Estimated by a model fitted to DFT

* P63mc MoN (10-10)/Cmcm AgCuS (010) interface: ML-predicted r2SCAN+rVV10 (remark: this method failed a lab check: work of separation) work of separation 1.91 J/m²
* P6222 TaGe2 (0001)/Fm-3m Cu (100) interface: ML-predicted r2SCAN+rVV10 work of separation 3.22 J/m²
* Pbcn Mo2C(101) on R-3m HgIn(10-14): ML-predicted r2SCAN+rVV10 work of separation 2.73 J/m²
* R-3m Ba3As2O8 (0001)/R-3 La4Ti3O12 (0001) interface: ML-predicted r2SCAN+rVV10 work of separation 1.5 J/m²
* P42/n Zr3Ge (100)/Pm-3m KNiF3 (100) interface: ML-predicted r2SCAN+rVV10 (remark: this method failed a lab check: work of separation) work of separation 1.44 J/m²
* Fd-3m YIr2 (111)/Pm-3m PrHg (111) interface: ML-predicted r2SCAN+rVV10 work of separation 3.99 J/m²
* Im-3m Cs (100)/P4/mmm NbRu (110) interface: ML-predicted r2SCAN+rVV10 work of separation 0.82 J/m²
* I-42m NiSi3P4(100) on Fd-3m C(110): ML-predicted r2SCAN+rVV10 work of separation 2.9 J/m²
* Pm-3m TiRu (110)/P63/mmc Cd (0001) interface: ML-predicted r2SCAN+rVV10 work of separation 2.36 J/m²
* Pm-3m LaSn3 (100)/Pm-3m LaPb3 (100) interface: ML-predicted r2SCAN+rVV10 work of separation 1.79 J/m²
* R-3m YOF (0001)/P3121 Te (10-10) interface: ML-predicted r2SCAN+rVV10 work of separation 0.23 J/m²
* Pm-3m Ni3Si(111) on Pnma PdGe(101): ML-predicted r2SCAN+rVV10 work of separation 3.06 J/m²
* I4/mmm Mn2Au (001)/I4/mcm Hf2Ge (101) interface: ML-predicted r2SCAN+rVV10 work of separation 3.19 J/m²
* Pm-3m Ba3SnO(110) on Pm-3m TiTc(100): ML-predicted r2SCAN+rVV10 work of separation 1.75 J/m²
* Pm-3m Pd3Sn (111)/Fm-3m CoSi2 (111) interface: ML-predicted r2SCAN+rVV10 work of separation 2.89 J/m²
* Fd-3m YIr2 (111)/Im-3m Mo (110) interface: ML-predicted r2SCAN+rVV10 work of separation 4.15 J/m²